Surrogate-model predictions

GeO2, As in interstitial configuration with charge -1, rutile by ML-predicted r2SCAN → migration barrier 1.01 eV
GaAs, O in interstitial configuration in the 0 charge state, zinc-blende by estimated r2SCAN → rate-limiting migration barrier 1.91 eV
GaN, Lu_Ga + V_Ga complex in the -3 charge state, wurtzite by ML-estimated HSE06 → rate-limiting migration barrier 2.5 eV
SiC (space group F-43m), mobile interstitial Mn in charge state 0, 3C by estimated r2SCAN → migration barrier 2.44 eV
Cu2O (space group Pn-3m), interstitial Zr diffusion, cuprite, charge +4 by estimated r2SCAN → diffusion barrier 1 eV
Ga2O3 (space group C2/m), Ta interstitial in charge state +4, β-phase by ML-predicted r2SCAN → activation energy for migration 1.39 eV
CaF2, vacancy-mediated S_F (V_F partner) [0], fluorite-type by ML-HSE06 → kinetic barrier to long-range diffusion 1.75 eV
Si3N4 (space group P63/m), Ge interstitial carrying total charge +1, β-phase by ML-HSE06 → migration barrier 0.13 eV
wurtzite BeO, +5 state of the Sb interstitial by ML-r2SCAN → rate-limiting migration barrier 4.18 eV
La2O3 (space group P-3m1), -4 state of Cu on La moving with a neighbouring V_La, hexagonal by surrogate HSE06 → rate-limiting migration barrier 1.62 eV
α-Al2O3, Ta in interstitial configuration with charge +3 by ML-HSE06 → diffusion barrier 3.42 eV
YF3, mobile interstitial N in the +1 charge state, orthorhombic by ML-estimated r2SCAN → migration enthalpy 0.92 eV
Ge (space group Fd-3m), Ge-site Ta with an adjacent Ge vacancy in charge state +1, diamond-cubic by surrogate r2SCAN → migration barrier 1.51 eV